A machine-learned model estimated all of the following values to approximate the stated functional; they are not calculations or measurements. Some random noise has been added.

For the Fe(110)/Co-ended CoSi(111) (FeSi structure) boundary decorated with N at an areal density of 6.0 nm^-2 (remark: not checked against measurements), the relaxed separation work at the ML-r2SCAN level of theory is 2.9 J/m².
In the case of a defect pair in rock-salt MgO with F at an interstitial site next to N occupying one O site (remark: all defects neutral), the binding energy from ML-HSE06 is about 0.6 eV.
According to ML-r2SCAN, the best-site segregation energy (interface minus semiconductor interior) for the Te_Si substitutional defect at the interface that SiGe(001) forms with VGe2 (CrSi2 type) (remark: an idealized interface) equals about -2.29 eV.
The ML-HSE06 number for the defect binding energy (pair and separate parts all uncharged, positive means bound) of an extra Cu atom between lattice sites and an interstitial vanadium atom on neighbouring sites in zinc-blende GaAs is about 0.8 eV.
The binding energy (separated minus paired, all defects neutral) for a pair of adjacent defects in SiGe, ordered as zinc blende (the real alloy is random) comprising F at a site normally held by Ge and the Cu_i defect, according to ML-HSE06, is 2.7 eV.
The entry for the PdGa5/Si(110) heterointerface hosting substitutional P on the Si site (remark: an idealized interface) records the ML-r2SCAN interfacial dopant segregation energy as about -1.17 eV.
Evaluating the dopant segregation energy (best interface site relative to the semiconductor interior, negative if the interface is preferred) for one In atom in place of a host Si atom located at the Si(110)/CuAl (relaxed from COD 9017528) boundary (remark: an idealized interface) with ML-r2SCAN gives about -1.43 eV.
If ML-HSE06 is used for a pair of adjacent defects in germanium comprising the Mo interstitial and the Fe-on-Ge substitution (remark: all defects neutral), the resulting defect-pair binding energy is 2.9 eV.
What does ML-r2SCAN+rVV10 give for the interfacial work of separation (both surfaces relaxed, impurity retained by the one that binds it more strongly) of the interface between Ir(111) and ruthenium diboride-type OsB2(210) containing 1/2 ML of S (remark: this method has passed no lab check, and failed one on pairs that react)? 1.4 J/m².
If you need the relaxed separation work for CuZn(110) bonded to CoSi2(111) (fluorite structure) with a sheet density of 6.1e14 P atoms per cm² in between (remark: this method has passed no lab check, and failed one on pairs that react), ML-r2SCAN+rVV10 gives 2.2 J/m².
The neutral binding energy (referenced to the two isolated neutral defects, positive if pairing is favoured) that ML-HSE06 assigns to a pair of adjacent defects in SnO comprising substitutional Zn on the Sn site and Mg substituting for Sn is 0.3 eV.
